Neural-network predictions for known or invented materials (not simulated directly)

We ran ML-r2SCAN on SnCuLa₃S₇ in R3m, rhombohedral and found that its electronic dielectric permittivity εel (r2SCAN meta-GGA) is 6.81.

We ran ML-HSE06, on the structure from r2SCAN on ScAuGeS₃ in Cmcm, orthorhombic and found that its optical dielectric constant ε∞ calculated with HSE06 is 10.4.

We ran ML-r2SCAN on Cd₂NiB₂F₁₄ in R3̄, rhombohedral and found that its electronic dielectric permittivity εel (r2SCAN meta-GGA) is 2.64.

We ran ML-r2SCAN on ThPbBr₆ in P3̄1c, trigonal and found that its electronic dielectric permittivity εel (r2SCAN meta-GGA) is 3.91.